Estimates, from a fitted model

# ML-estimated volume per atom [Å³]; ML-estimated bulk modulus K [GPa]; ML-estimated Young modulus [GPa]
GdAlRh: 19.3 101 98
NaON₅H: 12.0 16.1 23.2
Nb₂Sc₉Ge₈: 19.0 104 169
La₀.₁₆Nd₁.₈₄Si₂Te₂O₅: 19.1 66 79
CaC₆ON₂H₆Br₂: 13.5 13.1 17.9
CuH₂Pb₂BrCl₂O₂: 18.5 32.1 32.7
SrPt(VO4)2: 13.9 65 87
AsCl₃F₆Te: 20 11.5 15.7
In2La4Mg4Pb3S16: 23 55 71
FePbSe3O8: 14.7 45.4 58
Rb2Sb2CuP2O12 (P21/c): 14.5 61 83
Zr₂Mn₁₂Li₃NaO₃₀: 10.5 137 167
Mo₂HfBaO₉: 16.3 47.4 69
Al₂CaH₁₂Si₂O₁₄: 8.3 70 101
Rb3CoNBr4O3: 27 15.6 16.3
As₂H₂C₄Cl₄O: 18.5 8.6 11.2
Al₀.₀₅F₆Mo₀.₉₅O₄Te₄: 17.2 27.8 36.3
SrSb₂S₄: 26 28.6 39.9
NaCu6Cl6: 19.9 36.2 27.5
CuCdH₂IN₃O₂: 15.1 21.6 26.6
NiRu₂ScH₇: 7.6 113 138
CaEuS2: 25 59 91
BC₆SCl₁₅F₄: 22 7.7 9.0
Sr₂FeRuO₅.₅₉₅₅Sn₀.₂₉₄₅: 12.6 147 140
As₃Rh₅: 14.5 185 175
CuTi₂O₃: 10.6 178 197
CsSe (#12): 44 13.6 17.0
AgLiSeH6O6: 10.2 28.5 28.1
Gd₂S₃O₁₂: 13.7 57 71
VNd₂SrO₆: 13.7 125 152
Al0.99Ga0.01N: 10.4 211 321
Gd₂NiSrO₅: 13.4 135 171